A fitted model's guesses for real and hypothetical materials

formula  symmetry  theory  mean interband ε2 from 800 to 2500 nm
Al1 C2 Cu1 Ti4  P6̄m2, hexagonal  ML-r²SCAN  33